Predictions of a model fitted to DFT for real and hypothetical materials (not first-principles results):

LaScAs2O8 [I-4m2, No. 119], at 300 K; ML-r2SCAN; 50% thermal conductivity accumulation frequency: 70.5 cm⁻¹
PbCs2Ge [I41cd, No. 110], at 300 K; ML-r2SCAN+rVV10; 50% thermal conductivity accumulation frequency: 17.0 cm⁻¹
Sn2Al2CaO8 [P-3, No. 147], at 300 K; ML-r2SCAN; 50% thermal conductivity accumulation frequency: 55.8 cm⁻¹
GaYK2P8O24 [C2/m, No. 12], at 300 K; ML-r2SCAN; 50% thermal conductivity accumulation frequency: 54.6 cm⁻¹
MgSrBaAsP [Cmc21, No. 36], at 300 K; ML-r2SCAN+rVV10; 50% thermal conductivity accumulation frequency: 41.6 cm⁻¹
V2TaLa3O9 [P21/c, No. 14], at 300 K; ML-r2SCAN+U+rVV10; 50% thermal conductivity accumulation frequency: 51.1 cm⁻¹
Ir4ErLa7O24 [Pm-3m, No. 221], at 300 K; ML-r2SCAN; 50% thermal conductivity accumulation frequency: 52.8 cm⁻¹
Cu2PrO4 [C2/c, No. 15], at 300 K; ML-r2SCAN; 50% thermal conductivity accumulation frequency: 62.1 cm⁻¹
Bi2Mg2O5 [P21/c, No. 14], at 300 K; ML-r2SCAN; 50% thermal conductivity accumulation frequency: 38.6 cm⁻¹
BGeMoO6 [P42nm, No. 102], at 300 K; ML-r2SCAN+U; 50% thermal conductivity accumulation frequency: 101 cm⁻¹
Ag4SiS4 [C2, No. 5], at 300 K; ML-r2SCAN; 50% thermal conductivity accumulation frequency: 27.6 cm⁻¹
Mn2Tb2O7 [Fd-3m, No. 227], at 300 K; ML-r2SCAN+U; 50% thermal conductivity accumulation frequency: 57.6 cm⁻¹
CdP3 [Pmmn], at 300 K; ML-r2SCAN; 50% thermal conductivity accumulation frequency: 42.3 cm⁻¹
La4Si4O13 [R-3, No. 148], at 300 K; ML-r2SCAN; 50% thermal conductivity accumulation frequency: 46.8 cm⁻¹
Sr4Te3O10 [Cmce], at 300 K; ML-r2SCAN+U; 50% thermal conductivity accumulation frequency: 43.1 cm⁻¹
InH3 [Cmcm, No. 63], at 300 K; ML-r2SCAN; 50% thermal conductivity accumulation frequency: 47.6 cm⁻¹